Task: estimate the ML-HSE06 result for CeO2 (space group Fddd).
Answer: predicted Eg 3.5 eV

Task: estimate the ML-HSE06 result for monoclinic Ba2Cd5O8Rb2 (space group Pm).
Answer: predicted Eg 2.1 eV

Task: estimate the ML-HSE06 result for tetragonal Ba2GaSnZn2 (space group I-42d).
Answer: predicted Eg 0.0 eV

Task: estimate the ML-HSE06 result for SrGeO2(OH)2 (space group Cc).
Answer: predicted Eg 5.9 eV

Task: estimate the ML-HSE06 result for graţianite (Bi2MnS4).
Answer: predicted Eg 1.8 eV

Task: estimate the ML-HSE06 with spin-orbit coupling result for tetragonal HgK2Na2Sb2 (space group P42/mbc).
Answer: predicted Eg 0.9 eV

Q: What does ML-HSE06 give for orthorhombic GeMgRu (space group Pnma)?
A: The predicted Eg is 0.0 eV.

Task: estimate the ML-HSE06 result for Rb2Mg3Cl8 (space group C2/m).
Answer: predicted Eg 6.4 eV

Task: estimate the ML-HSE06 result for tetragonal IO4Rb2Tl (space group I-4).
Answer: predicted Eg 3.1 eV

Q: What does ML-HSE06 give for cubic FeSnTe (space group P213)?
A: The predicted Eg is 0.2 eV.

Q: What does ML-HSE06+D3 give for hexagonal GeS36Zr17 (space group P-6m2)?
A: The predicted Eg is 0.9 eV.

Q: What does ML-HSE06 give for CsBiSnBr6 (space group P312)?
A: The predicted Eg is 3.3 eV.

Q: What does ML-HSE06 give for Y10Be3In2Ge6O6 (space group P1)?
A: The predicted Eg is 0.0 eV.

Task: estimate the ML-HSE06 result for InGaTeSe (space group P3m1).
Answer: predicted Eg 1.0 eV

Q: What does ML-HSE06 give for tetragonal Co7Ni5Pt (space group I4/mmm)?
A: The predicted Eg is 0.0 eV.

Task: estimate the ML-HSE06 result for Cs12Br9Cl2F (space group P-1).
Answer: predicted Eg 5.4 eV